| compound | space group | functional | result |
|---|---|---|---|
| tetragonal K₇NaU₄O₁₆ | I4/mmm | ML-r²SCAN | ε_inf 3.48 |
| InAs(001)/Sc₅Si₃ interface | - | ML-r²SCAN | interface energy E_int -0.56 J m-2 |